Predictions of a model fitted to DFT for known or invented materials (not simulated directly).

ML-DFT (r2SCAN) run on Mo6V7 in R-3m, rhombohedral finished: F_vib including zero-point energy at 600 K = -117 meV atom⁻¹
ML-r2SCAN+U run on Sr5Zr2Fe2Se2O18 in Cmce finished: F_vib including zero-point energy at 600 K = -59 meV atom⁻¹
ML-r2SCAN+rVV10 run on Sr6Be5Hg9S20 in C2/m, monoclinic finished: F_vib including zero-point energy at 600 K = -158 meV atom⁻¹
ML-DFT (r2SCAN) run on cubic Laves phase YPt2 finished: F_vib including zero-point energy at 600 K = -207 meV atom⁻¹
ML-DFT (r2SCAN) run on Li6Sc3Ag4BiSb2S16 in C2 finished: F_vib including zero-point energy at 600 K = -143 meV atom⁻¹
ML-DFT (r2SCAN) run on Mg4P6N12Fe in I-43m finished: F_vib including zero-point energy at 600 K = 34 meV atom⁻¹
ML-DFT (r2SCAN) run on LaScAu in I4/mmm, tetragonal finished: F_vib including zero-point energy at 600 K = -230 meV atom⁻¹
ML-DFT (r2SCAN) run on Ba3SrLu4H20 in P-31m, trigonal finished: F_vib including zero-point energy at 600 K = 47 meV atom⁻¹
ML-DFT (r2SCAN) run on La6TiO12 in R-3, rhombohedral finished: F_vib including zero-point energy at 600 K = -96 meV atom⁻¹
ML-r2SCAN+rVV10 run on La2AlCrS6 in P21/c, monoclinic finished: F_vib including zero-point energy at 600 K = -121 meV atom⁻¹
ML-DFT (r2SCAN) run on SrMoCaO6 in P3, trigonal finished: F_vib including zero-point energy at 600 K = -65 meV atom⁻¹
ML-DFT (r2SCAN) run on SrPt6 in Cmcm finished: F_vib including zero-point energy at 600 K = -217 meV atom⁻¹
ML-r2SCAN+U run on Sr3V2FeO9 in P-3m1, trigonal finished: F_vib including zero-point energy at 600 K = -65 meV atom⁻¹
ML-DFT (r2SCAN) run on SrMgTi2O6 in Pmc21, orthorhombic finished: F_vib including zero-point energy at 600 K = -41 meV atom⁻¹
ML-DFT (r2SCAN) run on B2AsSb in I-42d, tetragonal finished: F_vib including zero-point energy at 600 K = -30 meV atom⁻¹
ML-r2SCAN+U run on FeVI6 in R-3, rhombohedral finished: F_vib including zero-point energy at 600 K = -244 meV atom⁻¹
ML-r2SCAN+U run on Cs2CaSc2MnO7 in P21/c, monoclinic finished: F_vib including zero-point energy at 600 K = -72 meV atom⁻¹
ML-DFT (r2SCAN) run on CuSeO3 in Pnma finished: F_vib including zero-point energy at 600 K = -55 meV atom⁻¹
ML-DFT (r2SCAN) run on Ba16Ru6Pt5Au5 in P63/mmc, hexagonal finished: F_vib including zero-point energy at 600 K = -277 meV atom⁻¹
ML-r2SCAN+rVV10 run on Au3TaSe4 in P-43m finished: F_vib including zero-point energy at 600 K = -224 meV atom⁻¹
ML-r2SCAN+rVV10 run on AgSbSe in C2/m finished: F_vib including zero-point energy at 600 K = -244 meV atom⁻¹
ML-DFT (r2SCAN) run on Ag2InGaO4 in P-3m1 finished: F_vib including zero-point energy at 600 K = -87 meV atom⁻¹
ML-r2SCAN+rVV10 run on BaCaMg3Se5 in I-42m, tetragonal finished: F_vib including zero-point energy at 600 K = -172 meV atom⁻¹
ML-r2SCAN+rVV10 run on Hf2ZrTi3S18 in Pmn21, orthorhombic finished: F_vib including zero-point energy at 600 K = -106 meV atom⁻¹